Predictions of a model fitted to DFT for real and hypothetical materials (not calculations):

Calculations on a film of MgTe (101̄0) [P6₃mc] on Rb₂Se (110) [Fm3̄m], coincidence cell 2 with ML-r2SCAN+rVV10 with HSE06 band edges yield a barrier height for holes going from the film to the substrate of -0.07 eV.
With ML-r2SCAN+rVV10 with HSE06 band edges, we obtain for a film of InGaO₃ (0001) [P6₃/mmc] on 6H SiC (0001)B a barrier height for holes going from the film to the substrate of -2.54 eV.
With ML-r2SCAN+rVV10 with HSE06 band edges, we obtain for I-42d CuInSe2(110) on P-43m Cu3TaS4(110) a barrier height for holes going from the film to the substrate of 0.46 eV.
Calculations on a film of MoTe₂ (0001) [P6₃/mmc] on Sr₂Si (100) [Pnma] with ML-r2SCAN+rVV10 with HSE06 band edges yield a barrier height for holes going from the film to the substrate of -0.76 eV.
Calculations on R-3 Ba2BiSbO6(11-20) on C2/m Ga2O3(100), fit 2 with ML-r2SCAN+rVV10 with HSE06 band edges yield a barrier height for holes going from the film to the substrate of 1.72 eV.
Calculations on R-3m RbHoO2(10-14) on Fm-3m Li2O(111) with ML-r2SCAN+rVV10 with HSE06 band edges (remark: 4f levels left out) yield a barrier height for holes going from the film to the substrate of -0.06 eV.
Calculations on a film of BiOF (001) [P4/nmm] on Mg₂NF (001) [I4₁/amd] with ML-r2SCAN+rVV10 with HSE06 band edges yield a barrier height for holes going from the film to the substrate of -2.57 eV.
Calculations on a film of CaSnF₆ (011̄2) [R3̄] on YPtSb (110) [F4̄3m] with ML-r2SCAN+rVV10 with HSE06 band edges yield a barrier height for holes going from the film to the substrate of -7.02 eV.
With ML-r2SCAN+rVV10 with HSE06 band edges, we obtain for a film of NaBr (100) [Fm3̄m] on Ca₂Nb₂O₇ (110) [Fd3̄m] a barrier height for holes going from the film to the substrate of -0.65 eV.
Calculations on a film of RbIO₃ (112̄0) [R3m] on BN (0001) [P6₃/mmc] with ML-r2SCAN+rVV10 with HSE06 band edges yield a barrier height for holes going from the film to the substrate of -0.13 eV.
With ML-r2SCAN+rVV10 with HSE06 band edges, we obtain for a film of KZnF₃ (110) [Pm3̄m] on LaTaO₄ (001) [P2₁/c], coincidence cell 2 a barrier height for holes going from the film to the substrate of -1.52 eV.
With ML-r2SCAN+rVV10 with HSE06 band edges, we obtain for a film of RbLuS₂ (0001) [R3̄m] on AlNbO₄ (110) [C2/m] a barrier height for holes going from the film to the substrate of 4.37 eV.
Calculations on a film of SrCO₃ (001) [Pnma] on SnS₂ (0001) [P3̄m1], coincidence cell 2 with ML-r2SCAN+rVV10 with HSE06 band edges yield a barrier height for holes going from the film to the substrate of 0.99 eV.
Calculations on a film of Rb₂S (110) [Fm3̄m] on Ge (110) [Fd3̄m], coincidence cell 2 with ML-r2SCAN+rVV10 with HSE06 band edges yield a barrier height for holes going from the film to the substrate of -2.45 eV.
Calculations on a film of CaF₂ (111) [Fm3̄m] on InGaAs₂ (100) [P4̄m2] [zincblende (110)] with ML-r2SCAN+rVV10 with HSE06 band edges yield a barrier height for holes going from the film to the substrate of -5.65 eV.
With ML-r2SCAN+rVV10 with HSE06 band edges, we obtain for a film of Ba₂OTe (001) [P4/nmm] on Nb₂O₅ (100) [C2/c] a barrier height for holes going from the film to the substrate of 3.02 eV.
Calculations on a film of ZrO₂ (111) [Fm3̄m] on Ge₂ON₂ (010) [Cmc2₁] with ML-r2SCAN+rVV10 with HSE06 band edges yield a barrier height for holes going from the film to the substrate of -0.78 eV.
With ML-r2SCAN+rVV10 with HSE06 band edges, we obtain for a film of CaPtO₃ (110) [Cmcm] on CsPbF₃ (110) [Pm3̄m] a barrier height for holes going from the film to the substrate of -0.64 eV.
With ML-r2SCAN+rVV10 with HSE06 band edges, we obtain for a film of YN (100) [Fm3̄m] on PbZrO₃ (100) [Pbam] a barrier height for holes going from the film to the substrate of 1.05 eV.
Calculations on a film of LiBr (100) [Fm3̄m] on SrTiO₃ (100) [Pm3̄m] with ML-r2SCAN+rVV10 with HSE06 band edges yield a barrier height for holes going from the film to the substrate of 0.93 eV.
With ML-r2SCAN+rVV10 with HSE06 band edges, we obtain for Pm-3m SrTiO3(100) on I-42d CuInSe2(110), fit 2 a barrier height for holes going from the film to the substrate of -2.16 eV.
Calculations on a film of SrBi₂O₄ (100) [C2/m] on MnTiO₃ (0001) [R3̄] with ML-r2SCAN+rVV10 with HSE06 band edges yield a barrier height for holes going from the film to the substrate of -0.79 eV.
With ML-r2SCAN+rVV10 with HSE06 band edges, we obtain for a film of PbBrF (001) [P4/nmm] on Cu₂ZnSnS₄ (100) [I4̄], coincidence cell 2 a barrier height for holes going from the film to the substrate of -1.07 eV.
Calculations on a film of V₂O₅ (001) [P2₁/m] on Gd₂Sn₂O₇ (110) [Fd3̄m] with ML-r2SCAN+rVV10 with HSE06 band edges (remark: 4f levels left out) yield a barrier height for holes going from the film to the substrate of -1.62 eV.
With ML-r2SCAN+rVV10 with HSE06 band edges, we obtain for Fm-3m RbF(100) on P-3m1 BaMg2P2(0001) a barrier height for holes going from the film to the substrate of -5.70 eV.
With ML-r2SCAN+rVV10 with HSE06 band edges, we obtain for Pnma LaInO3(100) on P21 HfZrO4(001) [ferroelectric hafnia (100)] a barrier height for holes going from the film to the substrate of 0.35 eV.
With ML-r2SCAN+rVV10 with HSE06 band edges, we obtain for I41/amd BaCu2O2(100) on Fddd Ag2SO4(001) a barrier height for holes going from the film to the substrate of 1.22 eV.
With ML-r2SCAN+rVV10 with HSE06 band edges, we obtain for a film of Ge (100) [Fd3̄m] on RbTbSe₂ (101̄4) [R3̄m] (remark: 4f levels left out) a barrier height for holes going from the film to the substrate of 1.68 eV.
With ML-r2SCAN+rVV10 with HSE06 band edges, we obtain for a film of NaBr (100) [Fm3̄m] on SrTiO₃ (100) [Pm3̄m], coincidence cell 2 a barrier height for holes going from the film to the substrate of 0.69 eV.
With ML-r2SCAN+rVV10 with HSE06 band edges, we obtain for a film of LaGaO₃ (001) [Pnma] on GeS (100) [Pnma] a barrier height for holes going from the film to the substrate of -2.95 eV.
Calculations on a film of KF (100) [Fm3̄m] on LiO (0001) [P6₃/mmc] with ML-r2SCAN+rVV10 with HSE06 band edges yield a barrier height for holes going from the film to the substrate of -3.24 eV.
With ML-r2SCAN+rVV10 with HSE06 band edges, we obtain for a film of TiP₂S₆ (110) [Fdd2] on Bi₂SiO₅ (100) [Cmc2₁] a barrier height for holes going from the film to the substrate of 1.18 eV.